Read every value below as a machine-learned estimate of what the stated method would give, not as a calculation or measurement. Some random noise has been added.

Based on estimated r2SCAN, the energy of segregation (dopant at the optimal interface site minus dopant in the semiconductor) for one N atom in place of a host Si atom at the interface of RhGa (relaxed from COD 1540930) on Si(001) (remark: an idealized interface) is estimated at -3.49 eV.
The predicted relaxed adhesion energy (work per area to split the interface, minimized over which surface keeps the impurity) for a layer of Cu(111) on a substrate of TaSi2(0001) (C40 structure) with S at 3.8 atoms per nm² sandwiched between them (remark: this method has passed no lab check, and failed one on pairs that react), using estimated r2SCAN+rVV10, is 1.6 J/m².
In estimated HSE06, the binding energy (cost of moving the two defects far apart, all species neutral) associated with Ga2O3 (C2/m) containing a vacancy left by a missing Ga atom and Au occupying one Ga site as nearest neighbours is 2.66 eV.
The estimated HSE06 data give the neutral complex binding energy for the Ag interstitial adjacent to substitutional H in germanium as 2.58 eV.
